Q: What does ML-DFT-r2SCAN give for a-Mo65Cu30Pt5 (remark: a learned potential made the glass)?
A: The E_form is 0.3 eV per atom.

Q: What does ML-r²SCAN+rVV10 give for glassy 62.2SnO2–28SiO2–3.6Ga2O3–6.2CaO (mol%) (remark: a learned potential made the glass)?
A: The E_form is -2.1 eV per atom.

Q: What does ML-r²SCAN+rVV10 give for glassy Ge10Te63S27 (remark: a learned potential made the glass)?
A: The E_form is 0.0 eV per atom.

Q: What does ML-r²SCAN+rVV10 give for glassy Ge34Zn30Zr19N17 (mass density 2.474 g cm⁻³) (remark: a learned potential made the glass)?
A: The E_form is -0.3 eV per atom.

Task: estimate the ML-DFT-r2SCAN result for a-Fe67Hf19Al14 (remark: a learned potential made the glass).
Answer: E_form 0.0 eV per atom

Task: estimate the ML-r²SCAN+rVV10 result for glassy Si0.78W0.22O0.846N0.916 (remark: a learned potential made the glass).
Answer: E_form -1.8 eV per atom

Q: What does ML-r²SCAN+rVV10 give for glassy Al0.53Hf0.29Ca0.18O0.964N0.394 (remark: a learned potential made the glass)?
A: The E_form is -2.8 eV per atom.

Task: estimate the ML-r²SCAN+rVV10 result for glassy Sc65N30O5 (mass density 2.881 g cm⁻³) (remark: a learned potential made the glass).
Answer: E_form -1.2 eV per atom

Q: What does ML-r²SCAN+rVV10 give for amorphous Ge41Pb29Se30 (remark: a learned potential made the glass)?
A: The E_form is -0.1 eV per atom.

Q: What does ML-r²SCAN+rVV10 give for amorphous B41Ta24Zr22Al13 oxide (remark: a learned potential made the glass)?
A: The E_form is -3.0 eV per atom.

Task: estimate the ML-r²SCAN+rVV10 result for glassy 34.2Al2O3–45.6SiO2–20.1CaO (mol%) (remark: a learned potential made the glass).
Answer: E_form -3.2 eV per atom

Task: estimate the ML-r²SCAN+rVV10 result for glassy In13P56S24Te7 (remark: a learned potential made the glass).
Answer: E_form -0.2 eV per atom

Task: estimate the ML-r²SCAN+rVV10 result for glassy 72Nb2O5–28La2O3 (mol%) (remark: a learned potential made the glass).
Answer: E_form -3.1 eV per atom

Task: estimate the ML-DFT-r2SCAN result for a-Co64Fe11B18Mg7 (remark: a learned potential made the glass).
Answer: E_form 0.0 eV per atom

Task: estimate the ML-r²SCAN+rVV10 result for glassy 92.3HfO2–2.6Ta2O5–5.1MgO (mol%) (remark: a learned potential made the glass).
Answer: E_form -3.7 eV per atom

Q: What does ML-r²SCAN+rVV10 give for glassy 45SnO2–35ZnO–20MgO (mol%) (remark: a learned potential made the glass)?
A: The E_form is -1.9 eV per atom.

Q: What does ML-DFT-r2SCAN give for a-W66Ta29Zr5 (remark: a learned potential made the glass)?
A: The E_form is 0.3 eV per atom.

Task: estimate the ML-DFT-r2SCAN result for amorphous Co56B12Hf27Sc5 (remark: a learned potential made the glass).
Answer: E_form -0.2 eV per atom

Q: What does ML-r²SCAN+rVV10 give for amorphous Ti61Ba26Si13 oxide (remark: a learned potential made the glass)?
A: The E_form is -3.3 eV per atom.

Task: estimate the ML-r²SCAN+rVV10 result for amorphous Al49Y33Si18 oxynitride with 32% N (remark: a learned potential made the glass).
Answer: E_form -2.7 eV per atom

Task: estimate the ML-r²SCAN+rVV10 result for amorphous Hf69Ti31 oxide (remark: a learned potential made the glass).
Answer: E_form -3.6 eV per atom

Q: What does ML-r²SCAN+rVV10 give for glassy 87.6GeO2–12.4Al2O3 (mol%) (remark: a learned potential made the glass)?
A: The E_form is -2.0 eV per atom.

Q: What does ML-r²SCAN+rVV10 give for glassy Sn47Zr35Se18 (remark: a learned potential made the glass)?
A: The E_form is -0.4 eV per atom.

Task: estimate the ML-r²SCAN+rVV10 result for glassy 91Al2O3–9Li2O (mol%) (remark: a learned potential made the glass).
Answer: E_form -3.2 eV per atom

Q: What does ML-r²SCAN+rVV10 give for glassy 29.9B2O3–48.1TiO2–22.1BaO (mol%) (remark: a learned potential made the glass)?
A: The E_form is -3.0 eV per atom.

Task: estimate the ML-r²SCAN+rVV10 result for glassy 94MgO–6SiO2 (mol%) (remark: a learned potential made the glass).
Answer: E_form -2.9 eV per atom

Task: estimate the ML-r²SCAN+rVV10 result for glassy Sr0.66Si0.17Al0.17O1.163N0.061 (remark: a learned potential made the glass).
Answer: E_form -3.1 eV per atom

Q: What does ML-r²SCAN+rVV10 give for glassy Ge23Si14Te63 (remark: a learned potential made the glass)?
A: The E_form is 0.0 eV per atom.

Task: estimate the ML-r²SCAN+rVV10 result for non-crystalline Si20.2Al14.3Ca7.6O35.4N22.6 (remark: a learned potential made the glass).
Answer: E_form -2.4 eV per atom

Task: estimate the ML-r²SCAN+rVV10 result for glassy Ta62Si29N9 (mass density 2.473 g cm⁻³) (remark: a learned potential made the glass).
Answer: E_form -0.2 eV per atom

Task: estimate the ML-r²SCAN+rVV10 result for glassy 56.7HfO2–40.2TiO2–3.1Al2O3 (mol%) (remark: a learned potential made the glass).
Answer: E_form -3.5 eV per atom

Task: estimate the ML-DFT-r2SCAN result for a-Ga64Ti36 (remark: a learned potential made the glass).
Answer: E_form -0.2 eV per atom